Ca3Si2As4 (C2/c, No. 15), (111) surface; ML-r2SCAN; E_vac − E_VBM 4.25 eV
CoBe3Se4 (I-43m, No. 217), (321) surface; ML-r2SCAN+rVV10; E_vac − E_VBM 5.88 eV
Cu5YO4 (C2/c, No. 15), (10-2) surface; ML-r2SCAN; E_vac − E_VBM 4.76 eV
RhAg3F6 (P21/c, No. 14), (100) surface; ML-r2SCAN+rVV10; E_vac − E_VBM 6.28 eV
LiGaThCl6 (P-31c), (11-23) surface; ML-r2SCAN+rVV10; E_vac − E_VBM 6.83 eV
Ca6Sb3As (P21/c, No. 14), (010) surface; ML-r2SCAN+rVV10; E_vac − E_VBM 3.36 eV
V3SrRb3O8 (C2, No. 5), (11-1) surface; ML-r2SCAN+rVV10; E_vac − E_VBM 2.18 eV
Al4ZnTe7 (C2, No. 5), (221) surface; ML-r2SCAN; E_vac − E_VBM 5.52 eV
SnCdAg2S4 (P-42m, No. 111), (001) surface; ML-r2SCAN; E_vac − E_VBM 5.50 eV
NbLiSe2 (P63/mmc, No. 194), (0001) surface; ML-r2SCAN; E_vac − E_VBM 2.16 eV
SnHPO4 (P21/c), (100) surface; ML-r2SCAN+rVV10; E_vac − E_VBM 6.28 eV
KSb3O5 (Pnma, No. 62), (100) surface; ML-r2SCAN; E_vac − E_VBM 5.14 eV